Calculated results with some random noise added

[approximate HSE06] HfO2 [Pca21], F on O's site next to La on Hf's site: complex binding energy (n-type limit, EF = Ec, isolated defects minus complex) = 0.17 eV
[approximate HSE06] baddeleyite (zirconium(IV) oxide), silicon-chlorine pair (SiZr–ClO) (remark: the host may rearrange around Cl_O–Si_Zr(+3)): E(+/3+) - E_VBM = 0.58 eV